Q: What does ML-r2SCAN+rVV10 with HSE06 band edges give for single-layer BiOBr contacted by Ta(110) (remark: this method failed a lab check)?
A: The n-type SBH is -0.63 eV.